Machine-learning estimates, not calculations

## Tm(10-11) (P6_3/mmc) on a Mg(0001) (P6_3/mmc) substrate
surrogate r2SCAN+rVV10 results
work of separation: 1.79 J m⁻²

## AlAs(111)B (F-43m) on a Ge(111) (Fd-3m) substrate
surrogate r2SCAN+rVV10 results
work of separation: 1.62 J m⁻²

## I222 Ag2BaSnSe4(001) on P2/c GdTaO4(010)
surrogate r2SCAN+rVV10 results
work of separation: 0.52 J m⁻²

## Sc(0001) in contact with Ti-terminated CaTiO3(010) (orthorhombic perovskite type)
surrogate r2SCAN+rVV10 results
remark: this method failed a lab check: a work of adhesion's change between two substrates
work of separation: 2.92 J m⁻²

## MgSiAs2(101) (I-42d) on a TiPtGe(110) (F-43m) substrate
surrogate r2SCAN+rVV10 results
work of separation: 2.1 J m⁻²

## Co2AlSi2(11-20) (P-3m1) on an Ag(100) (Fm-3m) substrate
surrogate r2SCAN+rVV10 results
work of separation: 2.26 J m⁻²

## Nb2C(100) (Pnma) on a CuGaO2(11-20) (R-3m) substrate
surrogate r2SCAN+rVV10 results
remark: this method failed a lab check: work of separation
work of separation: 2.77 J m⁻²

## Al(110) (Fm-3m) on a CuAl2(110) (I4/mcm) substrate
surrogate r2SCAN+rVV10 results
work of separation: 1.86 J m⁻²

## Im-3m V(111) on Cmcm ZrSi2(021)
surrogate r2SCAN+rVV10 results
work of separation: 4.47 J m⁻²

## P63/mmc Ti(0001) on Pm-3m CsPbCl3(100)
surrogate r2SCAN+rVV10 results
remark: this method failed a lab check: work of separation
work of separation: 2.14 J m⁻²

## Hf(0001) (P6_3/mmc) on a Ba2Nb5O9(001) (P4/mmm) substrate
surrogate r2SCAN+rVV10 results
work of separation: 2.52 J m⁻²

## Ca4As2O(101) (I4/mmm) on a Nd2O2Se(0001) (P-3m1) substrate
surrogate r2SCAN+rVV10 results
work of separation: 0.86 J m⁻²

## Ni(110) (Fm-3m) on a SrHg(110) (Pm-3m) substrate
surrogate r2SCAN+rVV10 results
work of separation: 2.57 J m⁻²

## BeSe(111)A (F-43m) on a BaTiF6(11-20) (R-3m) substrate
surrogate r2SCAN+rVV10 results
work of separation: 0.59 J m⁻²

## PbF2(111) (Fm-3m) on a HfO2(111) (Fm-3m) substrate
surrogate r2SCAN+rVV10 results
work of separation: 0.95 J m⁻²

## Pd(111) in contact with TaN-terminated Ta2N(10−11) (ε-Fe2N type)
surrogate r2SCAN+rVV10 results
remark: this method has passed no lab check, and failed one on pairs that react
work of separation: 3.74 J m⁻²

## NiAl(110) (Pm-3m) on a BaHI(001) (P4/nmm) substrate
surrogate r2SCAN+rVV10 results
remark: this method failed a lab check: work of separation
work of separation: 0.26 J m⁻²

## CuInO2(01-12) (R-3m) on a BAs(110) (F-43m) substrate
surrogate r2SCAN+rVV10 results
work of separation: 1.31 J m⁻²

## Cu15Si4(110) (I-43d) on a LuPd(110) (Pm-3m) substrate
surrogate r2SCAN+rVV10 results
work of separation: 3.17 J m⁻²

## CsF(100) (Fm-3m) on a SnO2(100) (P4_2/mnm) substrate
surrogate r2SCAN+rVV10 results
work of separation: 0.31 J m⁻²

## Ta4AlC3(0001) (P6_3/mmc) on a LaSeF(10-14) (P6_3/mmc) substrate
surrogate r2SCAN+rVV10 results
remark: this method failed a lab check: work of separation
work of separation: 1.65 J m⁻²

## Fm-3m Cu(110) on Cmcm TiSi2(010)
surrogate r2SCAN+rVV10 results
work of separation: 3.67 J m⁻²

## LaTaO4(001) (P2_1/c) on an YNiSb(110) (F-43m) substrate
surrogate r2SCAN+rVV10 results
work of separation: 1.31 J m⁻²

## P4/mbm Mo3B2(110) on Fm-3m SrS(100)
surrogate r2SCAN+rVV10 results
remark: this method failed a lab check: work of separation
work of separation: 1.2 J m⁻²

## NiSi(001) (Pnma) on a Pt2Si(112) (I4/mmm) substrate
surrogate r2SCAN+rVV10 results
work of separation: 2.88 J m⁻²

## Fm-3m Cu(111) on Fd-3m LiGa(111)
surrogate r2SCAN+rVV10 results
work of separation: 1.75 J m⁻²

## P21/c HfO2(10-1) on R-3m KErTe2(10-11)
surrogate r2SCAN+rVV10 results
work of separation: 0.92 J m⁻²

## P63/mmc V2AlC(10-10) on P42/mnm IrO2(100)
surrogate r2SCAN+rVV10 results
work of separation: 3.17 J m⁻²

## RhTe(10-11) (P6_3/mmc) on a NiGe(101) (Pnma) substrate
surrogate r2SCAN+rVV10 results
work of separation: 2.37 J m⁻²

## P4/mmm NbRu(111) on P63/mmc RhTe(10-10)
surrogate r2SCAN+rVV10 results
work of separation: 2.75 J m⁻²

## Fm-3m Rh(100) on Fddd BaAu2P4(001)
surrogate r2SCAN+rVV10 results
remark: this method failed a lab check: work of separation
work of separation: 4.11 J m⁻²

## VTc(111) (Pm-3m) on a CuAl2(110) (I4/mcm) substrate
surrogate r2SCAN+rVV10 results
work of separation: 4.51 J m⁻²